| Compound | Space group | System | Theory | Remark | Result |
|---|---|---|---|---|---|
| ordered Mg0.5Zn2.5Au | #71 | - | ML-r²SCAN | - | incompressibility 88 GPa |
| PbZrO3/SrHf0.75Sn0.25O3 interface grown on Ba0.5Sr0.5ZrO3(001) | - | - | an ML model of a dielectric-dependent hybrid with spin–orbit coupling | this method failed a lab check | conduction-band offset (SrHf0.75Sn0.25O3 minus PbZrO3) 1.82 eV |
| Cr3Hg3P2W2O23 | R-3 | - | ML-r2SCAN+U | - | incompressibility 31.1 GPa |
| Mo5O14H2 | #18 | - | ML-HSE | - | predicted band-gap energy 2.07 eV |
| Co7Fe9 | #221 | - | ML-r²SCAN | - | bare plasma frequency ωpl 6.26 eV |
| 73.9HfO2–13.6Ta2O5–12.5MgO glass (mol%) | - | - | ML-r2SCAN with HSE06's shift | a learned potential made the glass; this method failed a lab check | predicted Tauc band gap 5.02 eV |
| Dy2O3 | P-3m1 | neutral O vacancy, O-rich | ML-r²SCAN | - | formation energy E_f 6.72 eV |
| GeSe | #36 | - | ML-r2SCAN and r2SCAN+rVV10 | - | total (electronic + ionic) dielectric constant 18.4 |
| AuPd gate electrode on a-HfO2 | - | - | ML-r²SCAN | a learned potential made the glass | work per unit area to separate the interface without relaxation 0.91 J/m^2 |
| tetragonal ZrH2(101) grown on orthorhombic PdF4(100) | - | - | ML-r2SCAN+rVV10 | this method failed a lab check | work of separation W_sep 5.82 J/m^2 |
| RhAgCsF6 | #149 | - | ML-r²SCAN | - | me* 21.2 m₀ |
| 75TiO2–25SrO glass (mol%) | - | - | ML-r2SCAN with HSE06's shift | a learned potential made the glass; this method failed a lab check | predicted Tauc band gap 4.25 eV |
| Zn3Sr2As2O2 | #139 | (116) surface plane | ML-r²SCAN | - | specific surface energy 0.71 J/m^2 |
| Au2PtP4 | #70 | - | ML-r²SCAN | - | incompressibility 106 GPa |
| W6Ni6C | Fd-3m | - | ML-r²SCAN | - | direction-averaged coefficient of linear thermal expansion (CLTE) at 300 K 6.8 10⁻⁶/K |
| Au2SiO3 | #56 | - | ML-r²SCAN | - | me* 0.84 m₀ |
| a-V0.6Si0.4O2.3 on top of GaAs | - | - | ML-r2SCAN with hybrid band edges | a learned potential made the glass; this method failed a lab check | electron tunneling barrier 1.04 eV |
| hexagonal V2AlC(0001) contact on hexagonal AcCl3(10-10) | - | - | ML-r2SCAN+rVV10 with HSE06 band edges | this method failed a lab check | n-SBH 1.66 eV |
| V4Cd9O18Br2 | #2 | - | ML-r²SCAN | - | formation energy from the elements -1.88 eV per atom |
| Ag18Se82 glass | - | - | ML-r²SCAN | a learned potential made the glass | total dielectric constant (electronic + ionic) 17.4 |
| NbSi2 on top of ZnO(000-1) | - | - | ML-r²SCAN | - | interfacial energy -0.05 J/m^2 |
| Bi3Hg5O | #140 | (100) surface plane | ML-r2SCAN+rVV10 | - | vacuum work function 4.17 eV |
| Ge26As74 glass | - | - | ML-r2SCAN+rVV10 | a learned potential made the glass | ρ 4.89 g/cc |
| Ta5Ti3C4 | #160 | (01-18) surface plane | ML-r²SCAN | - | vacuum work function 3.86 eV |
| Si35Ge5Se60 glass | - | - | an ML model of a learned potential | - | ρ 3.20 g/cc |
| ordered Si0.5Ge0.5S2 | #10 | - | ML-r2SCAN+rVV10 | without LO-TO splitting | highest Γ-point phonon frequency 468 cm⁻¹ |
| La(001)/TaSi2(10−11) interface | - | - | ML-r2SCAN+rVV10 | this method failed a lab check | work of separation W_sep 2.87 J/m^2 |
| AuMoTiHf | #99 | (100) surface plane | an ML model of the study of adsorption in HSE06 (starting from r2SCAN's structures) | - | E_ads(H) from HSE06 -1.00 eV |
| AlSc4FeCu2O10 | #187 | - | ML-r2SCAN+U | - | incompressibility 172 GPa |
| Mg14ZnFeO16 | P-1 | - | ML-r2SCAN+U and HSE06 | - | total (electronic + ionic) dielectric constant 10.7 |
| Li2SrSnTe4 | I-42m | - | ML-r²SCAN | - | electronic contribution to the dielectric constant from r2SCAN 7.05 |
| tetragonal VNi3(112) contact on rhombohedral ScAlCO(10-11) | - | - | ML-r2SCAN+rVV10 with HSE06 band edges | this method failed a lab check | n-SBH 0.70 eV |